amorphous Al66B20Si14 oxide
functional: ML-r²SCAN+rVV10
remark: a learned potential made the glass
Young's modulus: 115 GPa

Dy₂O₃(110)/AlInP₂(100) [zincblende (110)] heterostructure
functional: ML-r²SCAN+rVV10 with HSE06 band edges
remark: 4f levels left out
valence offset (film less substrate): -2.4 eV

Bi₃Ru/a-HfO₂ interface
functional: ML-r²SCAN
remark: a learned potential made the glass
unrelaxed work of separation: 0.1 J/m²

C in the Al matrix (T = 600 K)
functional: ML-r²SCAN
free energy of segregation to grain boundaries: -0.5 eV

(110)-oriented Mg₂ZrNbO₅N surface [Pbca]
functional: ML-r²SCAN
ionization energy: 5.7 eV

Li₂CdGeS₄ [Pc]
functional: ML-r²SCAN
static permittivity: 7

MgS0.25Te0.75/Zn0.0625Cd0.9375Te on In0.125Al0.875Sb(001)
functional: ML-HSE06+SOC
remark: this method failed a lab check
electron barrier from the first layer into the second: -0.7 eV

scandium nickel tin antimonide Sc₁₅Ni₁₆Sn₁₄Sb₂ [Fmm2]
functional: ML-r²SCAN
shear modulus: 61 GPa

BaF₂(111)/AlP(111)A heterostructure
functional: ML-r²SCAN+rVV10 with HSE06 band edges
valence offset (film less substrate): -5.6 eV

RbInRh₂ intermetallic [P2₁2₁2₁]
functional: ML-r²SCAN
electronic permittivity by r2SCAN: 12

Sm₁₀S₄Br₉Cl₉ [P2/m]
functional: ML-r²SCAN+rVV10
mean electron mass: 2.1 m_e

Zr₂Ni/diamond(001) interface
functional: ML-r²SCAN with HSE06 band edges
remark: this method failed a lab check
electron barrier: 4.0 eV

1L-MoSi₂N₄ in contact with TiTe₂
functional: ML-r²SCAN+rVV10
unrelaxed work of separation: 0.3 J/m²

chromium copper molybdenum oxide Cr₂CuMoO₆ [P1̄], (101) face, from the bulk band edges
functional: ML-r²SCAN
ionization energy: 5.1 eV

(100)-oriented UPdPt₃Pb₂S₃ surface [P2₁3]
functional: ML-RPBE
adsorption energy of CO by RPBE: -0.9 eV

Zr₃Cu₅ intermetallic [P31m]
functional: ML-r²SCAN
bulk modulus: 128 GPa